amorphous Ti0.8Si0.2O1.54Hf0.17/4H-SiC heterojunction
functional: ML-r2SCAN with hybrid band edges
remark: a learned potential made the glass; this method failed a lab check
conduction band offset (Ti0.8Si0.2O1.54Hf0.17 relative to 4H-SiC): -0.07 eV

amorphous Hf0.6Ga0.4O1.1N0.47/Ge heterojunction
functional: ML-r2SCAN with hybrid band edges
remark: a learned potential made the glass; this method failed a lab check
conduction band offset (Hf0.6Ga0.4O1.1N0.47 relative to Ge): 1.75 eV

amorphous Nb2Ti2O9 on AlGaAs2
functional: ML-r2SCAN with hybrid band edges
remark: a learned potential made the glass; this method failed a lab check
conduction band offset (Nb2Ti2O9 relative to AlGaAs2): -0.15 eV

amorphous Dy2O3 on 4H-SiC
functional: ML-r2SCAN with hybrid band edges
remark: a learned potential made the glass; this method failed a lab check; 4f levels left out
conduction band offset (Dy2O3 relative to 4H-SiC): -0.31 eV

amorphous Ta0.8La0.2O2.3/InGaSb2 heterojunction
functional: ML-r2SCAN with hybrid band edges
remark: a learned potential made the glass; this method failed a lab check
conduction band offset (Ta0.8La0.2O2.3 relative to InGaSb2): 2.24 eV

amorphous Ga2Zn2O5/GaN heterojunction
functional: ML-r2SCAN with hybrid band edges
remark: a learned potential made the glass; this method failed a lab check
conduction band offset (Ga2Zn2O5 relative to GaN): -0.02 eV

amorphous Zr0.6Ta0.4O2.2/ML MoTe2 heterojunction
functional: ML-r2SCAN with hybrid band edges
remark: a learned potential made the glass; this method failed a lab check
conduction band offset (Zr0.6Ta0.4O2.2 relative to MoTe2): 0.90 eV

amorphous Ti0.9Lu0.1O1.95/GaN heterojunction
functional: ML-r2SCAN with hybrid band edges
remark: a learned potential made the glass; this method failed a lab check
conduction band offset (Ti0.9Lu0.1O1.95 relative to GaN): 0.64 eV

amorphous Hf0.7Ga0.3O1.85/ML MoTe2 heterojunction
functional: ML-r2SCAN with hybrid band edges
remark: a learned potential made the glass; this method failed a lab check
conduction band offset (Hf0.7Ga0.3O1.85 relative to MoTe2): 1.35 eV

amorphous GeO/InAs heterojunction
functional: ML-r2SCAN with hybrid band edges
remark: a learned potential made the glass; this method failed a lab check
conduction band offset (GeO relative to InAs): 2.56 eV

amorphous Nb0.7Al0.3O2.2/InP heterojunction
functional: ML-r2SCAN with hybrid band edges
remark: a learned potential made the glass; this method failed a lab check
conduction band offset (Nb0.7Al0.3O2.2 relative to InP): 1.58 eV

amorphous La0.6Ga0.4O1.5/ML MoS2 heterojunction
functional: ML-r2SCAN with hybrid band edges
remark: a learned potential made the glass; this method failed a lab check
conduction band offset (La0.6Ga0.4O1.5 relative to MoS2): 3.09 eV

amorphous Si2Ta2O9/Ge heterojunction
functional: ML-r2SCAN with hybrid band edges
remark: a learned potential made the glass; this method failed a lab check
conduction band offset (Si2Ta2O9 relative to Ge): 2.18 eV

amorphous AlScO3/ML MoS2 heterojunction
functional: ML-r2SCAN with hybrid band edges
remark: a learned potential made the glass; this method failed a lab check
conduction band offset (AlScO3 relative to MoS2): 2.65 eV

amorphous Si0.7Zn0.3O1.7/GaN heterojunction
functional: ML-r2SCAN with hybrid band edges
remark: a learned potential made the glass; this method failed a lab check
conduction band offset (Si0.7Zn0.3O1.7 relative to GaN): 2.64 eV

amorphous In0.9Ti0.1O1.55/InAlAs2 heterojunction
functional: ML-r2SCAN with hybrid band edges
remark: a learned potential made the glass; this method failed a lab check
conduction band offset (In0.9Ti0.1O1.55 relative to InAlAs2): -1.11 eV

amorphous Ga0.9Ca0.1O1.45/4H-SiC heterojunction
functional: ML-r2SCAN with hybrid band edges
remark: a learned potential made the glass; this method failed a lab check
conduction band offset (Ga0.9Ca0.1O1.45 relative to 4H-SiC): -0.92 eV

amorphous Si0.7P0.3O2.15/4H-SiC heterojunction
functional: ML-r2SCAN with hybrid band edges
remark: a learned potential made the glass; this method failed a lab check
conduction band offset (Si0.7P0.3O2.15 relative to 4H-SiC): 3.78 eV

amorphous Sr0.6Si0.4O1.02N0.25/Si heterojunction
functional: ML-r2SCAN with hybrid band edges
remark: a learned potential made the glass; this method failed a lab check
conduction band offset (Sr0.6Si0.4O1.02N0.25 relative to Si): 1.48 eV

amorphous Y0.8Lu0.2O1.5/GaN heterojunction
functional: ML-r2SCAN with hybrid band edges
remark: a learned potential made the glass; this method failed a lab check
conduction band offset (Y0.8Lu0.2O1.5 relative to GaN): 1.32 eV

amorphous Al0.8Ba0.2O0.85N0.37/GaN heterojunction
functional: ML-r2SCAN with hybrid band edges
remark: a learned potential made the glass; this method failed a lab check
conduction band offset (Al0.8Ba0.2O0.85N0.37 relative to GaN): 1.78 eV

amorphous ZnN0.26O0.61/ML MoS2 heterojunction
functional: ML-r2SCAN with hybrid band edges
remark: a learned potential made the glass; this method failed a lab check
conduction band offset (Zn1O0.61N0.26 relative to MoS2): 0.42 eV

amorphous Hf0.9Sn0.1O1.9/ML MoS2 heterojunction
functional: ML-r2SCAN with hybrid band edges
remark: a learned potential made the glass; this method failed a lab check
conduction band offset (Hf0.9Sn0.1O1.9 relative to MoS2): 1.91 eV

amorphous Si0.6Hf0.4O1.71N0.19 on GaN
functional: ML-r2SCAN with hybrid band edges
remark: a learned potential made the glass; this method failed a lab check
conduction band offset (Si0.6Hf0.4O1.71N0.19 relative to GaN): 2.93 eV